Rough figures, taken from calculations and perturbed at random.

The value we adopt for the approximate HSE06 binding energy E<sub>b</sub> (neutral pair from neutral constituents, energy cost of separating the pair) of the (In<sub>Ga</sub>–Zn<sub>Ga</sub>) defect complex in GaAs is -0.25 eV.
Going by approximate HSE06, the binding energy E<sub>b</sub> (neutral pair from neutral constituents, energy cost of separating the pair) for the (V<sub>Cu</sub>–V<sub>Cu</sub>) defect complex in Cu<sub>2</sub>O (Pn-3m) (remark: the host may rearrange around v_Cu(0)) should be about 0.32 eV.
In the approximate HSE06 description of the (S<sub>O</sub>–S<sub>O</sub>) defect complex in ZnO, the metastable E<sub>CBM</sub> - E(2+/+) is about 1.67 eV.
For the (As<sub>N</sub>–C<sub>Ga</sub>) defect complex in GaN (remark: As_N–C_Ga(+1) can rearrange into a lower defect; As_N–C_Ga can rearrange into a lower defect), the approximate r²SCAN lowest total energy found for defects 3.23 Å apart minus that of the nearest pair in the +1 charge state is 2.22 eV.
